Estimates for ideal, clean interfaces

At the surrogate r²SCAN+rVV10 level, Ba(110) on TiAl-ended Ti3AlN(111) (antiperovskite structure) (remark: this method has passed no lab check, and failed one on pairs that react) shows a work of separation of 1.73 J/m².
At the surrogate r²SCAN+rVV10 level, C(001) (diamond type) covered by Ni(001) (remark: this method failed its lab check) shows a work of separation of 3.68 J/m².
At the surrogate r²SCAN+rVV10 level, FePt(001) covered by α-W(100) shows a work of separation of 5.57 J/m².
At the surrogate r²SCAN+rVV10 level, Ge2ON2(100) covered by Y3Ge4(001) (remark: this method failed a lab check: work of separation) shows a work of separation of 3.22 J/m².
According to surrogate r²SCAN+rVV10, Sr4As2O(001) covered by Mo2N(001) (remark: this method failed a lab check: work of separation) has a work of separation of 1.18 J/m².
According to surrogate r²SCAN+rVV10, I4/mcm Ta2Ni(101) on Im-3m Li(110) has a work of separation of 2.22 J/m².
According to surrogate r²SCAN+rVV10, Pt(110) covered by Ta2N(10-10) has a work of separation of 4.92 J/m².
According to surrogate r²SCAN+rVV10, P4/mcc NbTe4(100) on Fm-3m MgO(100) (remark: this method failed a lab check: work of separation) has a work of separation of 0.37 J/m².
At the surrogate r²SCAN+rVV10 level, YCrO3(110) covered by Ge2ON2(010) shows a work of separation of 2.44 J/m².
At the surrogate r²SCAN+rVV10 level, P4/mmm BaNb4O6(001) on Pm-3m YPd3(100) shows a work of separation of 2.41 J/m².
According to surrogate r²SCAN+rVV10, P-62m TaN(10-11) on Pm-3m TbHg(110) has a work of separation of 2.77 J/m².
According to surrogate r²SCAN+rVV10, InP(100) covered by ZnAl2O4(100) has a work of separation of 2.28 J/m².